{"formula": "BaLaCuS3", "sg": "Pnma", "xc": "ML-r2SCAN+rVV10", "effective mass of electrons [m0]": 0.76}
{"formula": "t-zirconia", "case": "W_Zr defect, in the growth environment that most promotes this defect", "xc": "ML-r2SCAN with HSE06 band edges", "remark": "further charges may be stable", "formation energy (E_F = E_g/2) [eV]": 0.02}